## Na4RbIN2O10 (space group No. 4)
ML-r2SCAN results
bulk modulus B: 31.1 GPa

## VHf4SiSb2(103) surface (space group No. 140)
an ML model of the study of adsorption in HSE06 (starting from r2SCAN+rVV10's structures) results
adsorption energy E_ads of O at the HSE06 level: -3.19 eV

## P63/mmc TlInS2(10-10) on I4/m XeIF7(110), fit 2
ML-r2SCAN+rVV10 with HSE06 band edges results
band offset VBM(TlInS2) − VBM(XeIF7): 3.50 eV

## BaMg2As2(0001) (P-3m1)/CaO(100) (Fm-3m) interface
ML-r2SCAN+rVV10 results
remark: this method failed a lab check
ideal work of separation (W_sep): 0.79 J m-2

## melt-quenched amorphous (SiO2)0.864(Ga2O3)0.102(Al2O3)0.034
ML-r2SCAN+rVV10 results
remark: a learned potential made the glass
mass density ρm: 2.58 g cm⁻³

## SiGe(001) with a TaAl3 overlayer
ML-r2SCAN with HSE06 band edges results
remark: this method failed a lab check
ΦBn: 0.55 eV

## Al3Sc(111) in contact with N-terminated Ta2N(0001)
ML-r2SCAN+rVV10 results
remark: this method failed a lab check
separation work: 2.60 J m-2

## Fe2Mg2O5 (space group No. 62)
ML-r2SCAN+U and HSE06 results
static dielectric constant: 13.6

## Sb(0001) in contact with LiYF4(101)
ML-r2SCAN+rVV10 with HSE06 band edges results
ΦBn: 4.47 eV

## melt-quenched amorphous Ge42As12Se46 (at.%)
ML-r2SCAN with HSE06's shift results
remark: a learned potential made the glass; this method failed a lab check
predicted band gap energy by the Tauc method: 0.92 eV

## AlB3TeH2O10 (space group Ama2)
ML-r2SCAN results
electron effective mass: 0.96 m_e

## FeCo5Al4 (space group P4/mmm), (102) surface
ML-r2SCAN results
γ_surf: 2.57 J m-2

## a-Si–La–O–N (30 at.% Si, 7 at.% La, 47.9 at.% O and 15.1 at.% N)
an ML model of a learned potential results
ρ_mass: 3.35 g cm⁻³

## amorphous Al34Y34Hf20Zr12 oxide
ML-r2SCAN+rVV10 results
remark: a learned potential made the glass
E: 133 GPa

## BaSrTe2 (space group R-3m), I on Te's site
ML-r2SCAN with HSE06 band edges results
remark: further charges may be stable
ε(0/+) − Ev: 2.30 eV

## AlGaMgGe(01-18) surface (space group No. 160)
ML-r2SCAN results
work function: 4.10 eV

## SbCO3 (space group No. 160)
ML-rev-vdW-DF2 results
heat of formation: -1.18 eV per atom

## Mo, dilute Nb impurity
ML-r2SCAN results
dissolution energy from the elemental solute: -0.48 eV

## Au alloyed with F (T = 900 K)
ML-r2SCAN results
free energy of grain boundary segregation: -0.42 eV

## melt-quenched amorphous (GeO2)0.503(SiO2)0.404(Al2O3)0.093
ML-r2SCAN+rVV10 results
remark: a learned potential made the glass
formation energy relative to the pure elements: -2.39 eV per atom

## Mg25In6Ir3Rh6 (space group P-3m1)
ML-r2SCAN, from the Fermi surface results
mean intraband plasma frequency: 3.53 eV

## SrCO3(001) (Pnma) grown on RbBr(100) (Fm-3m)
ML-r2SCAN+rVV10 with HSE06 band edges results
band offset VBM(SrCO3) − VBM(RbBr): 0.17 eV

## Sn3O4(101) surface (space group No. 55), from the bulk band edges
ML-HSE06 results
ionisation energy: 5.17 eV

## W(111) (Im-3m)/LuVO4(110) (I4_1/amd) interface
ML-r2SCAN+rVV10 with HSE06 band edges results
remark: this method failed a lab check
ΦBn: 0.45 eV

## Hg0.3125Cd0.6875S/In0.75Al0.25As0.5P0.5 on In0.875Al0.125As(001)
ML-HSE06+SOC results
remark: this method failed a lab check
band offset VBM(Hg0.3125Cd0.6875S) − VBM(In0.75Al0.25As0.5P0.5): -0.68 eV

## Cu2MgSi4O12 (space group P-1)
ML-r2SCAN results
hole effective mass: 7.0 m_e

## W3Al electrode on amorphous ZrO2, with 7 interfacial O atoms per nm²
ML-r2SCAN results
remark: a learned potential made the glass; this method failed a lab check
effective metal work function: 4.07 eV

## Mn2ZnCdTe4 (space group No. 111), neutral missing manganese atom (V_Mn), Mn-rich
ML-r2SCAN results
defect formation enthalpy ΔHf: 2.68 eV

## Ga8NbTaSi2 (space group No. 62)
ML-r2SCAN results
bulk modulus B: 113 GPa

## CdBAlTeC3 (space group P1)
ML-r2SCAN and r2SCAN+rVV10 results
static dielectric constant: 12.3

## BaMgF6 (space group No. 148), at 300 K
ML-r2SCAN results
lattice thermal conductivity κ_pure of isotopically pure material: 2.03 W/m·K

## melt-quenched amorphous Ga11As2Se87 (at.%)
ML-r2SCAN+rVV10 results
remark: a learned potential made the glass
E: 15.1 GPa